Ba1 Ge4 O13 Pb2 (space group Pnnm) by ML-r2SCAN+rVV10 -> formation energy -1.75 eV per atom
Fddd Sc2Te3(001)/P4_2/nmc ZrO2(001) interface by ML-r2SCAN+rVV10 with HSE06 band edges -> valence offset (film less substrate) 4.45 eV
S19 Y10(30-1) surface (space group C2), from the bulk band edges by ML-HSE06 -> ionization potential 5.55 eV
S4 Sn3 (space group C2/m) by ML-r2SCAN+rVV10 -> mean lattice thermal conductivity with one isotope of each element at 300 K by the Boltzmann equation in r2SCAN 1.34 W/(m K)
S in Ni at 900 K by ML-r²SCAN -> free energy of segregation to grain boundaries -1.19 eV
interface between a-Ta0.6Ga0.4O1.8N0.2 and 4H-SiC by ML-r2SCAN with hybrid band edges (remark: a learned potential made the glass; this method failed a lab check) -> electron barrier 0.30 eV
crystalline IrPt/a-Al2O3 stack, with 7 O/nm² at the interface by ML-r²SCAN (remark: a learned potential made the glass; this method failed a lab check) -> effective work function 6.49 eV
Ga1 S12 Sc7 (space group C2/c), interchange of one Ga atom and one Sc atom, charge: 0 by ML-r²SCAN -> energy to exchange two nearby atoms 1.14 eV